Surrogate-model predictions

[ML-estimated r2SCAN+rVV10] monoclinic TaSb₂(10-1) covered by cubic Nb(110): work of separation = 2.43 J/m²
[ML-estimated r2SCAN+rVV10] Cmcm ZrGe2(010) on Fm-3m KI(100) (remark: this method failed a lab check: work of separation): work of separation = 0.35 J/m²
[ML-estimated r2SCAN+rVV10] hexagonal InGaO₃(0001) covered by orthorhombic BiTaO₄(010): work of separation = 1.01 J/m²
[ML-estimated r2SCAN+rVV10] hexagonal Ta₂AlC(0001) covered by hexagonal Tb(0001): work of separation = 3.59 J/m²
[ML-estimated r2SCAN+rVV10] Pm-3m SrTl(111) on P-3m1 BaMg2Bi2(0001) (remark: this method failed a lab check: work of separation): work of separation = 0.96 J/m²
[ML-estimated r2SCAN+rVV10] cubic Na₂O(111) covered by cubic CaS(100): work of separation = 0.37 J/m²
[ML-estimated r2SCAN+rVV10] P6322 Ni3N(10-11) on P21212 As2SO6(001) (remark: this method failed a lab check: work of separation): work of separation = 1.31 J/m²
[ML-estimated r2SCAN+rVV10] Imm2 Cu2SnTe3(121) on Pm-3m TiRu(110): work of separation = 2.43 J/m²
[ML-estimated r2SCAN+rVV10] tetragonal CdSnAs₂(110) covered by orthorhombic Si₂CN₄(100): work of separation = 0.8 J/m²
[ML-estimated r2SCAN+rVV10] P42/mnm MoO2(101) on Pmc21 AlInN2(010) [wurtzite (10-10)] (remark: this method failed a lab check: work of separation): work of separation = 1.43 J/m²
[ML-estimated r2SCAN+rVV10] trigonal SrMg₂Sb₂(0001) covered by cubic BaZrO₃(110): work of separation = 0.99 J/m²
[ML-estimated r2SCAN+rVV10] cubic CoSi₂(111) covered by tetragonal Gd₂BiO₂(001): work of separation = 2.5 J/m²
[ML-estimated r2SCAN+rVV10] orthorhombic ZrO₂(110) covered by orthorhombic NiB(010) (remark: this method failed a lab check: work of separation): work of separation = 1.17 J/m²
[ML-estimated r2SCAN+rVV10] cubic ScS(100) covered by cubic SrPd₂(100): work of separation = 1.5 J/m²
[ML-estimated r2SCAN+rVV10] cubic PbS(100) covered by tetragonal TmOI(001): work of separation = 0.3 J/m²
[ML-estimated r2SCAN+rVV10] Pnnm OsSb2(101) on P42/mnm MnF2(110): work of separation = 0.73 J/m²
[ML-estimated r2SCAN+rVV10] cubic NdHg(110) covered by orthorhombic Co₂Si(100): work of separation = 3.37 J/m²
[ML-estimated r2SCAN+rVV10] tetragonal BiOCl(001) covered by tetragonal NbP(001) (remark: this method failed a lab check: work of separation): work of separation = 1.03 J/m²
[ML-estimated r2SCAN+rVV10] Zn(0001) on NaCl(110) (rock salt structure) (remark: this method failed a lab check: a work of adhesion's change between two substrates): work of separation = 0.4 J/m²
[ML-estimated r2SCAN+rVV10] hexagonal Mn₅Ge₃(10-10) covered by hexagonal Ti₃Se₄(10-10): work of separation = 1.42 J/m²
[ML-estimated r2SCAN+rVV10] tetragonal BaO₂(001) covered by orthorhombic Rb₂PtS₂(001): work of separation = 0.38 J/m²
[ML-estimated r2SCAN+rVV10] orthorhombic GeAsSe(001) covered by cubic LaSb(100) (remark: this method failed a lab check: work of separation): work of separation = 0.43 J/m²
[ML-estimated r2SCAN+rVV10] R-3c InBO3(10-14) on R-3 MgTiO3(10-14): work of separation = 1.76 J/m²
[ML-estimated r2SCAN+rVV10] Fm-3m LaMg3(100) on P4/nmm Ba2OTe(001) (remark: this method failed a lab check: work of separation): work of separation = 0.76 J/m²